Estimates, from a fitted model

ML-estimated formation energy [eV/atom]:
TmO2: -3.43
ZnP2N4 [R-3, rhombohedral]: -0.59
InCl3: -1.40
CuBr2O6: -0.17
NdBiS3: -1.34
CrGe2: -0.04
LiS2: -0.75
Mn5Sr3SeO15: -2.23
SnAl2Pd: -0.46
Cd0.6Mg0.4O: -2.00
GeSeO4 [I41/amd]: -1.35
LaSeI: -2.06
YbIn2: -0.50
FeHSe2: -0.29
SnSe3: -0.36
TaCu2: -0.01
AgTa: 0.16
ReLiS4: -0.63
K4TeC3O11: -1.79
Ag0.928Li0.621Na1.449YCl6: -2.03
AuI3: -0.06
H3CdRb: -0.13
Pb2Cs5I3Br12: -1.27
Ti4Yb: -0.01
YTeBr: -1.83
Cu2MgGe2O7: -1.79